compound; functional; remark; φ_Bn [eV]
PtAl2 on Si(001); ML-r2SCAN with HSE06 band edges; this method failed a lab check; 0.69
PtSn4 contact on gallium nitride (10-10); ML-r2SCAN with HSE06 band edges; this method failed a lab check; 1.08
Rh2Sn contact on zinc oxide (0001); ML-r2SCAN with HSE06 band edges; this method failed a lab check; -0.04
Ni3Ge contact on SiGe(001); ML-r2SCAN with HSE06 band edges; this method failed a lab check; 0.70
ZrRu2 on c-BN(001); ML-r2SCAN with HSE06 band edges; this method failed a lab check; 3.59
Y5Si3 contact on β-Ga2O3(100); ML-r2SCAN with HSE06 band edges; this method failed a lab check; 0.06
pentamagnesium digallide contact on silicon(111), with Mg segregated at the interface; ML-r2SCAN with HSE06 band edges; this method failed a lab check; 0.49
ditantalum silicide contact on β-Ga2O3(100); ML-r2SCAN with HSE06 band edges; this method failed a lab check; 0.28
VPt2 contact on germanium(001); ML-r2SCAN with HSE06 band edges; this method failed a lab check; 0.66
MgY contact on diamond(111); ML-r2SCAN with HSE06 band edges; this method failed a lab check; 4.22
Ti2In5 contact on 6H-SiC(0001); ML-r2SCAN with HSE06 band edges; this method failed a lab check; 0.99
BePd on Si(111); ML-r2SCAN with HSE06 band edges; this method failed a lab check; 0.61
ScPd contact on Ga2AsP(110); ML-r2SCAN with HSE06 band edges; this method failed a lab check; 0.88
ScAl3 on InAlP2(001); ML-r2SCAN with HSE06 band edges; this method failed a lab check; 0.86
YIn contact on silicon(111), with Ge segregated at the interface; ML-r2SCAN with HSE06 band edges; this method failed a lab check; 0.32
Ni2In3 on InGaAs2(001); ML-r2SCAN with HSE06 band edges; this method failed a lab check; -0.01
Sc5Si3 contact on zinc oxide (10-10); ML-r2SCAN with HSE06 band edges; this method failed a lab check; -0.25
Nb6C5 contact on zinc telluride (110); ML-r2SCAN with HSE06 band edges; this method failed a lab check; 1.04
ScNi contact on gallium antimonide (001); ML-r2SCAN with HSE06 band edges; this method failed a lab check; 0.14
RhIn on AlGaN2(10-10); ML-r2SCAN with HSE06 band edges; this method failed a lab check; 2.25
Ag3Sb on CdTe(110); ML-r2SCAN with HSE06 band edges; this method failed a lab check; 0.35
HfPd3 contact on zinc oxide (10-10); ML-r2SCAN with HSE06 band edges; this method failed a lab check; -0.12
platinum digermanide contact on InAlAs2(001); ML-r2SCAN with HSE06 band edges; this method failed a lab check; 0.72
Au2Ga contact on O-terminated diamond(001); ML-r2SCAN with HSE06 band edges; this method failed a lab check; 3.19
Ti2Pd3 contact on gallium arsenide (001); ML-r2SCAN with HSE06 band edges; this method failed a lab check; 0.60
Re3B contact on silicon(111), with Se segregated at the interface; ML-r2SCAN with HSE06 band edges; this method failed a lab check; 0.38
YRh contact on AlGaAs2(001); ML-r2SCAN with HSE06 band edges; this method failed a lab check; 0.61
Er3Si5 contact on diamond(111); ML-r2SCAN with HSE06 band edges; "this method failed a lab check; 4f levels left out"; 4.20
TaPt3 contact on diamond(001); ML-r2SCAN with HSE06 band edges; this method failed a lab check; 4.30
YSi on diamond(110); ML-r2SCAN with HSE06 band edges; this method failed a lab check; 4.22
niobium disilicide contact on F-terminated diamond(001); ML-r2SCAN with HSE06 band edges; this method failed a lab check; 1.23
V3Sb contact on zinc oxide (10-10); ML-r2SCAN with HSE06 band edges; this method failed a lab check; -0.20